Machine-learning estimates for known or invented materials:

| compound | method | remark | result |
|---|---|---|---|
| AlAs0.0625Sb0.9375/In0.625Al0.375As on GaP(001) | ML-HSE06 + spin-orbit coupling | this method failed a lab check | conduction band lineup (In0.625Al0.375As measured from AlAs0.0625Sb0.9375) 0.17 eV |
| interface of In0.0625Ga0.9375As0.625P0.375 with InP grown on InAs0.5P0.5(001) | ML-HSE06 + spin-orbit coupling | this method failed a lab check | conduction band lineup (InP measured from In0.0625Ga0.9375As0.625P0.375) 0.07 eV |
| interface of AlAs1−xPx (x = 0.5) with Si1−xGex (x = 0.8125) grown on GaAs(001) | ML-HSE06 + spin-orbit coupling | this method failed a lab check | conduction band lineup (Si0.1875Ge0.8125 measured from AlAs0.5P0.5) 0.27 eV |
| interface of AlAs1−xSbx (x = 0.6875) with ZnxCd1−xSe (x = 0.0625) grown on Al0.0625Ga0.9375As0.3125Sb0.6875(001) | ML-HSE06 + spin-orbit coupling | this method failed a lab check | conduction band lineup (Zn0.0625Cd0.9375Se measured from AlAs0.3125Sb0.6875) -1.11 eV |
| interface of InxAl1−xSb (x = 0.75) with HgxCd1−xTe (x = 0.5) grown on GaSb(110) | ML-HSE06 + spin-orbit coupling | this method failed a lab check | conduction band lineup (Hg0.5Cd0.5Te measured from In0.75Al0.25Sb) -0.42 eV |
| interface of HgxCd1−xS (x = 0.4375) with InxAl1−xAs (x = 0.4375) grown on InP(110) | ML-HSE06 + spin-orbit coupling | this method failed a lab check | conduction band lineup (In0.4375Al0.5625As measured from Hg0.4375Cd0.5625S) 0.96 eV |
| interface of InxGa1−xSb (x = 0.3125) with AlxGa1−xSb (x = 0.6875) grown on AlP(001) | ML-HSE06 + spin-orbit coupling | this method failed a lab check | conduction band lineup (Al0.6875Ga0.3125Sb measured from In0.3125Ga0.6875Sb) -0.03 eV |
| interface of Zn0.875Cd0.125Se0.6875Te0.3125 with In0.625Ga0.375As0.625Sb0.375 grown on In0.875Al0.125As(001) | ML-HSE06 + spin-orbit coupling | this method failed a lab check | conduction band lineup (In0.625Ga0.375As0.625Sb0.375 measured from Zn0.875Cd0.125Se0.6875Te0.3125) -0.55 eV |
| interface of Sn with Si1−xGex (x = 0.21875) grown on Si(110) | ML-HSE06 + spin-orbit coupling | this method failed a lab check | conduction band lineup (Si0.78125Ge0.21875 measured from Sn) 0.26 eV |
| interface of AlxGa1−xAs (x = 0.1875) with AlAs0.125P0.4375Sb0.4375 grown on In0.4375Ga0.5625As(001) | ML-HSE06 + spin-orbit coupling | this method failed a lab check | conduction band lineup (AlAs0.125P0.4375Sb0.4375 measured from Al0.1875Ga0.8125As) 0.19 eV |
| interface of InP with InxGa1−xAs (x = 0.0625) grown on GaAs(001) | ML-HSE06 + spin-orbit coupling | this method failed a lab check | conduction band lineup (In0.0625Ga0.9375As measured from InP) 0.06 eV |
| interface of Hg0.375Cd0.625Se0.5625Te0.4375 with InSb grown on CdTe(001) | ML-HSE06 + spin-orbit coupling | this method failed a lab check | conduction band lineup (InSb measured from Hg0.375Cd0.625Se0.5625Te0.4375) 0.35 eV |
| interface of Zn0.5625Cd0.0625Mg0.375S0.125Te0.875 with In0.5Al0.5As0.75Sb0.25 grown on GaSb(110) | ML-HSE06 + spin-orbit coupling | this method failed a lab check | conduction band lineup (In0.5Al0.5As0.75Sb0.25 measured from Zn0.5625Cd0.0625Mg0.375S0.125Te0.875) -0.82 eV |
| interface of Al0.6875Ga0.3125As0.875Sb0.125 with Al0.625Ga0.375As0.875Sb0.125 grown on GaAs(001) | ML-HSE06 + spin-orbit coupling | this method failed a lab check | conduction band lineup (Al0.625Ga0.375As0.875Sb0.125 measured from Al0.6875Ga0.3125As0.875Sb0.125) 0.03 eV |
| interface of CdS1−xTex (x = 0.625) with Zn0.125Cd0.125Mg0.75Te grown on CdS0.375Te0.625(001) | ML-HSE06 + spin-orbit coupling | this method failed a lab check | conduction band lineup (Zn0.125Cd0.125Mg0.75Te measured from CdS0.375Te0.625) 1.16 eV |
| interface of Si1−xGex (x = 0.96875) with MgSe grown on GaAs0.875P0.125(001) | ML-HSE06 + spin-orbit coupling | this method failed a lab check | conduction band lineup (MgSe measured from Si0.03125Ge0.96875) 0.28 eV |
| interface of AlP with Si1−xGex (x = 0.84375) grown on GaAs(110) | ML-HSE06 + spin-orbit coupling | this method failed a lab check | conduction band lineup (Si0.15625Ge0.84375 measured from AlP) 0.27 eV |
| interface of InxGa1−xAs (x = 0.0625) with InxAl1−xP (x = 0.3125) grown on GaAs(001) | ML-HSE06 + spin-orbit coupling | this method failed a lab check | conduction band lineup (In0.3125Al0.6875P measured from In0.0625Ga0.9375As) 0.08 eV |
| interface of Si with Si0.28125Ge0.59375Sn0.125 grown on Ge(001) | ML-HSE06 + spin-orbit coupling | this method failed a lab check | conduction band lineup (Si0.28125Ge0.59375Sn0.125 measured from Si) 0.78 eV |
| interface of ZnSe1−xTex (x = 0.75) with MgS1−xSex (x = 0.5625) grown on InP(001) | ML-HSE06 + spin-orbit coupling | this method failed a lab check | conduction band lineup (MgS0.4375Se0.5625 measured from ZnSe0.25Te0.75) 0.01 eV |
| Mg0.0625Zn0.9375O/In0.1875Al0.375Ga0.4375N on GaN(0001) | ML-HSE06 + spin-orbit coupling | this method failed a lab check | conduction band lineup (In0.1875Al0.375Ga0.4375N measured from Mg0.0625Zn0.9375O) 0.17 eV |
| GaAs0.9375P0.0625/GaSb on InAs(110) | ML-HSE06 + spin-orbit coupling | this method failed a lab check | conduction band lineup (GaSb measured from GaAs0.9375P0.0625) 0.98 eV |
| In0.75Al0.25P/Al0.8125Ga0.1875As on Al0.8125Ga0.1875As(001) | ML-HSE06 + spin-orbit coupling | this method failed a lab check | conduction band lineup (Al0.8125Ga0.1875As measured from In0.75Al0.25P) 0.05 eV |
| ZnO/Mg0.1875Cd0.1875Zn0.625O on Al0.125Ga0.875N(10−10) | ML-HSE06 + spin-orbit coupling | this method failed a lab check | conduction band lineup (Mg0.1875Cd0.1875Zn0.625O measured from ZnO) -0.20 eV |